a-(SiO2)0.628(B2O3)0.282(ZrO2)0.09; ML-r2SCAN with HSE06's shift (remark: a learned potential made the glass; this method failed a lab check); predicted Tauc gap 6.41 eV
a-(Na2O)0.462(WO3)0.291(Ta2O5)0.145(B2O3)0.103; ML-r2SCAN with HSE06's shift (remark: a learned potential made the glass; this method failed a lab check); predicted Tauc gap 4.69 eV
a-Si0.63Y0.3Al0.07O1.343N0.315; ML-r2SCAN with HSE06's shift (remark: a learned potential made the glass; this method failed a lab check); predicted Tauc gap 5.28 eV
a-Ga14Te50S36; ML-r2SCAN with HSE06's shift (remark: a learned potential made the glass; this method failed a lab check); predicted Tauc gap 0.65 eV